stack of two NiSe3 monolayers by ML-r2SCAN+rVV10 (remark: this method failed a lab check) => ideal work of separation 0.446 J m⁻²
stack of two LiInBr4O12 monolayers by ML-r2SCAN+rVV10 (remark: this method failed a lab check) => ideal work of separation 0.510 J m⁻²
stack of two NbRuSe4 monolayers by ML-r2SCAN+rVV10 (remark: this method failed a lab check) => ideal work of separation 0.371 J m⁻²
bilayer CrAgP2Se6 by ML-r2SCAN+rVV10 (remark: this method failed a lab check) => ideal work of separation 0.262 J m⁻²
stack of two LaGeI monolayers by ML-r2SCAN+rVV10 (remark: this method failed a lab check) => ideal work of separation 0.230 J m⁻²
stack of two TiOTe monolayers by ML-r2SCAN+rVV10 (remark: this method failed a lab check) => ideal work of separation 0.328 J m⁻²
stack of two PdCl2 monolayers by ML-r2SCAN+rVV10 (remark: this method failed a lab check) => ideal work of separation 0.258 J m⁻²
stack of two YSe2 monolayers by ML-r2SCAN+rVV10 (remark: this method failed a lab check) => ideal work of separation 0.349 J m⁻²
bilayer SbI3 by ML-r2SCAN+rVV10 (remark: this method failed a lab check) => ideal work of separation 0.192 J m⁻²
stack of two Ta2PtS6 monolayers by ML-r2SCAN+rVV10 (remark: this method failed a lab check) => ideal work of separation 0.342 J m⁻²
bilayer La2PBr2 by ML-r2SCAN+rVV10 (remark: this method failed a lab check) => ideal work of separation 0.203 J m⁻²
stack of two BaSnF4 monolayers by ML-r2SCAN+rVV10 (remark: this method failed a lab check) => ideal work of separation 0.322 J m⁻²
stack of two SO2 monolayers by ML-r2SCAN+rVV10 (remark: this method failed a lab check) => ideal work of separation 0.193 J m⁻²
stack of two LuBiTe3 monolayers by ML-r2SCAN+rVV10 (remark: this method failed a lab check) => ideal work of separation 0.283 J m⁻²
bilayer In2Se5 by ML-r2SCAN+rVV10 (remark: this method failed a lab check) => ideal work of separation 0.317 J m⁻²
bilayer NdSe3 by ML-r2SCAN+rVV10 (remark: this method failed a lab check) => ideal work of separation 0.369 J m⁻²
stack of two RhS monolayers by ML-r2SCAN+rVV10 (remark: this method failed a lab check) => ideal work of separation 0.521 J m⁻²
ZnIn2Se4 bilayer (space group No. 160) by ML-r2SCAN+rVV10 (remark: this method failed a lab check) => ideal work of separation 0.340 J m⁻²
bilayer RhBr3 by ML-r2SCAN+rVV10 (remark: this method failed a lab check) => ideal work of separation 0.227 J m⁻²
stack of two CoSn2Te2Cl2 monolayers by ML-r2SCAN+rVV10 (remark: this method failed a lab check) => ideal work of separation 0.298 J m⁻²
stack of two ZnAl2S4 monolayers by ML-r2SCAN+rVV10 (remark: this method failed a lab check) => ideal work of separation 0.449 J m⁻²
stack of two TiBr2 monolayers by ML-r2SCAN+rVV10 (remark: this method failed a lab check) => ideal work of separation 0.201 J m⁻²
bilayer SiP by ML-r2SCAN+rVV10 (remark: this method failed a lab check) => ideal work of separation 0.255 J m⁻²
stack of two RhGe monolayers by ML-r2SCAN+rVV10 (remark: this method failed a lab check) => ideal work of separation 0.491 J m⁻²